Machine-learning estimates, not calculations

L12 HfIr3 (100) deposited on tetragonal lithium hydroxide (001); ML-estimated r2SCAN+rVV10 (remark: this method failed a lab check: work of separation); W_sep 0.8 J/m2
perovskite praseodymium scandate (101) deposited on cubic magnesium sulfide (100); ML-estimated r2SCAN+rVV10; W_sep 1.1 J/m2
Pu2C3-type yttrium sesquicarbide (100) deposited on tetragonal Ba2Nb5O9 (001); ML-estimated r2SCAN+rVV10; W_sep 1.9 J/m2
I4/mmm ZrAl3(001) on Pm-3n Cr3Si(100); ML-estimated r2SCAN+rVV10; W_sep 3.6 J/m2
rutile iridium oxide (110) deposited on orthorhombic Ru2Si (001); ML-estimated r2SCAN+rVV10; W_sep 3.1 J/m2
cubic Mo3Ge (110) deposited on hexagonal chromium aluminum carbide (0001); ML-estimated r2SCAN+rVV10; W_sep 5.1 J/m2
cubic tantalum carbide (100) deposited on triclinic calcium pyrovanadate (101); ML-estimated r2SCAN+rVV10 (remark: this method failed a lab check: work of separation); W_sep 1.1 J/m2
nickel monoaluminide (110)/tungsten trioxide (001) interface; ML-estimated r2SCAN+rVV10 (remark: this method failed a lab check: a work of adhesion's change between two substrates); W_sep 1.2 J/m2
silver (111)/hafnium silicate (101) interface; ML-estimated r2SCAN+rVV10 (remark: this method failed a lab check: a work of adhesion's change between two substrates); W_sep 0.9 J/m2
C15 ScNi2 (111) deposited on hexagonal technetium (10-11); ML-estimated r2SCAN+rVV10; W_sep 4.8 J/m2
Pt3Sn(111) on Na2O(111) (antifluorite structure); ML-estimated r2SCAN+rVV10 (remark: this method failed a lab check: a work of adhesion's change between two substrates); W_sep 0.8 J/m2
monoclinic tantalum diantimonide (10-1) deposited on tetragonal rubidium azide (100); ML-estimated r2SCAN+rVV10 (remark: this method failed a lab check: work of separation); W_sep 0.3 J/m2
enargite-type copper selenophosphate (010) deposited on rhombohedral KLaO2 (0001); ML-estimated r2SCAN+rVV10; W_sep 0.4 J/m2
chalcopyrite magnesium germanium arsenide (110) deposited on hexagonal molybdenum disulfide (0001); ML-estimated r2SCAN+rVV10; W_sep 0.2 J/m2
spinel magnesium indium sulfide (100) deposited on monoclinic bismuth dioxide (100); ML-estimated r2SCAN+rVV10; W_sep 1 J/m2
cubic lanthanum nitride (100) deposited on orthorhombic La3TaO7 (001); ML-estimated r2SCAN+rVV10; W_sep 2 J/m2
zinc (0001)/Si-terminated cobalt monosilicide (111) interface; ML-estimated r2SCAN+rVV10 (remark: this method has passed no lab check, and failed one on pairs that react); W_sep 2.4 J/m2
P63/mmc AlTi4N3(0001) on Pm-3m TaIr3(111); ML-estimated r2SCAN+rVV10; W_sep 5.7 J/m2
CuPd (110)/tantalum carbide (110) interface; ML-estimated r2SCAN+rVV10 (remark: this method has passed no lab check, and failed one on pairs that react); W_sep 4 J/m2
cubic indium arsenide (110) deposited on fluorite calcium fluoride (110); ML-estimated r2SCAN+rVV10; W_sep 0.3 J/m2
cubic cadmium sulfide (110) deposited on cubic scandium nitride (100); ML-estimated r2SCAN+rVV10; W_sep 0.6 J/m2
tetragonal Ti5Te4 (100) deposited on tetragonal InGaAs2 (112) [zincblende (110)]; ML-estimated r2SCAN+rVV10 (remark: this method failed a lab check: work of separation); W_sep 0.4 J/m2
MAX-phase Zr2InN (10-10) deposited on fcc nickel (111); ML-estimated r2SCAN+rVV10; W_sep 2.5 J/m2
P4/mmm CuAu(001) on Fm-3m RbBr(100); ML-estimated r2SCAN+rVV10 (remark: this method failed a lab check: work of separation); W_sep 0.5 J/m2
orthorhombic lanthanum gallate (110) deposited on orthorhombic barium germanate (001); ML-estimated r2SCAN+rVV10; W_sep 0.9 J/m2
orthorhombic zirconium digermanide (010) deposited on monoclinic Hf2Te (001); ML-estimated r2SCAN+rVV10; W_sep 1.9 J/m2
I4/mcm Nb5Ge3(110) on I-42m Zr3GeO8(001); ML-estimated r2SCAN+rVV10 (remark: this method failed a lab check: work of separation); W_sep 2.4 J/m2
Fm-3m La(111) on P-4m2 InGaSb2(112) [zincblende (110)]; ML-estimated r2SCAN+rVV10 (remark: this method failed a lab check: work of separation); W_sep 2.1 J/m2
molybdenum (110)/beryllium aluminate (100) interface; ML-estimated r2SCAN+rVV10 (remark: this method failed a lab check: a work of adhesion's change between two substrates); W_sep 1.9 J/m2
Ru(0001) on CaO(110) (rock salt structure); ML-estimated r2SCAN+rVV10 (remark: this method failed a lab check: a work of adhesion's change between two substrates); W_sep 1.6 J/m2
hexagonal praseodymium (0001) deposited on bcc sodium (111); ML-estimated r2SCAN+rVV10; W_sep 0.8 J/m2
cubic MgPd (110) deposited on hexagonal niobium gallium carbide (0001); ML-estimated r2SCAN+rVV10; W_sep 3.4 J/m2